Neural-network predictions for possibly hypothetical materials:

(11-20) CaHfAsP surface (R3m) by ML-r2SCAN -> specific surface energy 1.12 J/m^2
HfNi2Ga on O-terminated diamond(111) by ML-r²SCAN with HSE06 band edges (remark: this method failed a lab check) -> Schottky barrier Φ_n 3.81 eV